Machine-learning estimates:

Compound, Space group, Theory, Imaginary part of the dielectric constant due to interband transitions at 1.25 eV
AlV2ZnSn4W2, "C2, #5", ML-DFT (r2SCAN), 25.7
Pt5Rh6Au5, "P2/m, #10", ML-DFT (r2SCAN), 45.7
Sc3Ag2Ge4, "C2/m, #12", ML-DFT (r2SCAN), 26.2
HfSc4FeAg3Ir2, P3m1, ML-DFT (r2SCAN), 28.9
Zr3Rh2PdSr2Al, "Pmm2, #25", ML-DFT (r2SCAN), 24.4
Ti4CrBi2, "I4/mcm, #140", ML-DFT (r2SCAN), 30.9
Nb3SnBi2O4, I4/mmm, ML-r2SCAN+rVV10, 14.1
VMo2Hf3, "Cmmm, #65", ML-DFT (r2SCAN), 31.9
TiTa2Ge2, "P4/mbm, #127", ML-DFT (r2SCAN), 33.7
ScTi4Al16Au2, P4mm, ML-DFT (r2SCAN), 33.8
Ca2MnSi, Imm2, ML-DFT (r2SCAN), 17.2
VAgGa, "P21/m, #11", ML-DFT (r2SCAN), 26.0
Sr2MgAu, Amm2, ML-DFT (r2SCAN), 18.0
SrPrGe6, "P4/mmm, #123", ML-DFT (r2SCAN), 43.4
Tm2Nb5In6Os2W, R-3m, ML-DFT (r2SCAN), 33.3
KSrPt4, "F-43m, #216", ML-DFT (r2SCAN), 30.8